Output of a DFT surrogate for possibly hypothetical materials (not simulated directly)

## amorphous Si₀.₅₇Hf₀.₂₅Ba₀.₁₈O₀.₉₉N₀.₅₆
ML-r²SCAN+rVV10 results
remark: a learned potential made the glass
gravimetric density: 5.00 g/cm3

## amorphous Al₀.₈₈Sn₀.₁₂O₁.₁₉N₀.₂₄
ML-r²SCAN+rVV10 results
remark: a learned potential made the glass
gravimetric density: 3.75 g/cm3

## amorphous Ge39Ti38Zr23 oxide
ML-r²SCAN+rVV10 results
remark: a learned potential made the glass
gravimetric density: 4.32 g/cm3

## amorphous In33Sn28Si26Hf13 oxide
ML-r²SCAN+rVV10 results
remark: a learned potential made the glass
gravimetric density: 5.96 g/cm3

## amorphous Se₇₀Ti₃₀
ML-r²SCAN+rVV10 results
remark: a learned potential made the glass
gravimetric density: 4.39 g/cm3

## amorphous Ga₁₀Ge₁₀Sb₉Te₇₁ (at.%)
ML-r²SCAN+rVV10 results
remark: a learned potential made the glass
gravimetric density: 5.56 g/cm3

## amorphous La₂O₃–TiO₂ (75.4 mol% La₂O₃, 24.6 mol% TiO₂)
ML-r²SCAN+rVV10 results
remark: a learned potential made the glass
gravimetric density: 6.00 g/cm3

## amorphous Ag₇Ge₉Sb₅Te₇₉ (at.%)
ML-r²SCAN+rVV10 results
remark: a learned potential made the glass
gravimetric density: 5.94 g/cm3

## amorphous (HfO₂)₀.₆₇₃(SiO₂)₀.₃₀₆(Ta₂O₅)₀.₀₂
ML-r²SCAN+rVV10 results
remark: a learned potential made the glass
gravimetric density: 7.12 g/cm3

## amorphous (SiO₂)₀.₈₁₇(Ga₂O₃)₀.₁₈₃
ML-r²SCAN+rVV10 results
remark: a learned potential made the glass
gravimetric density: 2.83 g/cm3

## amorphous Zn₆₆Al₃₄ (at.%)
ML-r²SCAN results
remark: a learned potential made the glass
gravimetric density: 5.34 g/cm3

## amorphous Mo60B16Ta12Co12
ML-r²SCAN results
remark: a learned potential made the glass
gravimetric density: 10.49 g/cm3

## amorphous Hf57Ca31Ti12 oxide
ML-r²SCAN+rVV10 results
remark: a learned potential made the glass
gravimetric density: 6.92 g/cm3

## amorphous WO₃–Al₂O₃–Ga₂O₃ (88.9 mol% WO₃, 6.7 mol% Al₂O₃, 4.4 mol% Ga₂O₃)
ML-r²SCAN+rVV10 results
remark: a learned potential made the glass
gravimetric density: 5.12 g/cm3

## amorphous Fe₇₁Mo₁₆Ni₅P₈ (at.%)
ML-r²SCAN results
remark: a learned potential made the glass
gravimetric density: 8.03 g/cm3

## amorphous Si87Hf13 oxynitride with 6% N
ML-r²SCAN+rVV10 results
remark: a learned potential made the glass
gravimetric density: 3.05 g/cm3

## amorphous Co₆₂Ta₉P₂₉ (at.%)
ML-r²SCAN results
remark: a learned potential made the glass
gravimetric density: 8.97 g/cm3

## amorphous Zr61Mg19Fe7Hf13
ML-r²SCAN results
remark: a learned potential made the glass
gravimetric density: 6.65 g/cm3

## amorphous Co₇₆Ta₁₉Si₅ (at.%)
ML-r²SCAN results
remark: a learned potential made the glass
gravimetric density: 11.04 g/cm3

## amorphous Zn₃₇Se₂₁S₄₂ (at.%)
ML-r²SCAN+rVV10 results
remark: a learned potential made the glass
gravimetric density: 3.85 g/cm3

## amorphous Co49Fe25Ti21Te5
ML-r²SCAN results
remark: a learned potential made the glass
gravimetric density: 7.55 g/cm3

## amorphous Se45Zr38W17 oxide
ML-r²SCAN+rVV10 results
remark: a learned potential made the glass
gravimetric density: 4.85 g/cm3

## amorphous (In₂O₃)₀.₅₇₅(MgO)₀.₄₂₅
ML-r²SCAN+rVV10 results
remark: a learned potential made the glass
gravimetric density: 6.12 g/cm3

## amorphous As28Ge17Si55
ML-r²SCAN+rVV10 results
remark: a learned potential made the glass
gravimetric density: 4.05 g/cm3